Approximate values from a learned model for known or invented materials (not calculations)

GaAlSe₃ (Cmc2₁, #36) | ML-r2SCAN+rVV10 and r2SCAN | elastic stiffness constant C66 12.4 GPa
Mg₆Al₂CuAu (P2₁, #4) | ML-r2SCAN | elastic stiffness constant C66 31.2 GPa
MgNiAl3 (I4mm) | ML-r2SCAN | elastic stiffness constant C66 46.2 GPa
La₂Mg₄TiPt (Amm2, #38) | ML-r2SCAN | elastic stiffness constant C66 47.3 GPa
Sc₂SbAs (P-4m2, #115) | ML-r2SCAN+rVV10 | elastic stiffness constant C66 40.6 GPa
Ag2BeSnSe4 (I-4) | ML-r2SCAN | elastic stiffness constant C66 25.6 GPa
Mn₂₂Ge₁₆B₆Rh₆I₃ (Pmmn, #59) | ML-r2SCAN | elastic stiffness constant C66 54.5 GPa
CaLaRhGa (Amm2, #38) | ML-r2SCAN | elastic stiffness constant C66 28.1 GPa
Ca₂La₃Pd₂ (C2/m, #12) | ML-r2SCAN | elastic stiffness constant C66 18.0 GPa
Ti2WSi6 (C222) | ML-r2SCAN | elastic stiffness constant C66 157.0 GPa
SrPd₃V (P4/nmm, #129) | ML-r2SCAN | elastic stiffness constant C66 35.9 GPa
SrScPd (P2₁/m, #11) | ML-r2SCAN+rVV10 | elastic stiffness constant C66 14.2 GPa